Machine-learning estimates, not calculations

P63/mmc Pt2B(0001) on Im-3m Ta(110) | ML-estimated r2SCAN+rVV10 | work of separation: 5.1 J/m²
film of Ac(111) on YGa2(0001) | ML-estimated r2SCAN+rVV10 | work of separation: 2.8 J/m²
film of Ti(0001) on Co2FeSi(100) | ML-estimated r2SCAN+rVV10 | work of separation: 4.8 J/m²
film of Mg(0001) on WC(10-10) | ML-estimated r2SCAN+rVV10 | work of separation: 2.7 J/m²
film of InTe(100) on PrPt2(100) | ML-estimated r2SCAN+rVV10 | work of separation: 1.8 J/m²
P63/mmc TaS2(0001) on P-4m2 InGaP2(100) [zincblende (110)] | ML-estimated r2SCAN+rVV10 (remark: this method failed a lab check: work of separation) | work of separation: 0.4 J/m²
Cmcm CrB(021) on P21/m TiS3(001) | ML-estimated r2SCAN+rVV10 (remark: this method failed a lab check: work of separation) | work of separation: 3.5 J/m²
film of Pb3O4(100) on MgTe2(110) | ML-estimated r2SCAN+rVV10 | work of separation: 0.7 J/m²
film of Bi2GeO5(100) on Rh2O3(100) | ML-estimated r2SCAN+rVV10 | work of separation: 2 J/m²
film of Al(111) on YSe(100) | ML-estimated r2SCAN+rVV10 | work of separation: 1.2 J/m²
film of As2Te3(201) on BaCu4S3(021) | ML-estimated r2SCAN+rVV10 | work of separation: 0.6 J/m²
film of Au(110) on Ru5Si3(100) | ML-estimated r2SCAN+rVV10 | work of separation: 3 J/m²
film of Tc(0001) on Ca(100) | ML-estimated r2SCAN+rVV10 | work of separation: 2.3 J/m²
film of Co2MnSn(111) on CaAg(111) | ML-estimated r2SCAN+rVV10 | work of separation: 2.7 J/m²
film of ThRh3(110) on AlF3(10-14) | ML-estimated r2SCAN+rVV10 (remark: this method failed a lab check: work of separation) | work of separation: 1.2 J/m²
film of Ru(0001) on HfH2(112) | ML-estimated r2SCAN+rVV10 | work of separation: 3.6 J/m²